Machine-learning estimates, not calculations

According to surrogate r2SCAN+rVV10, a film of Ta3B2(111) [P4/mbm] on ZrTe2(0001) [P-3m1] has a work of separation of 1.51 J/m².
According to surrogate r2SCAN+rVV10, a film of RbHoSe2(0001) [R-3m] on Rb2PbCl6(111) [Fm-3m] has a work of separation of 0.49 J/m².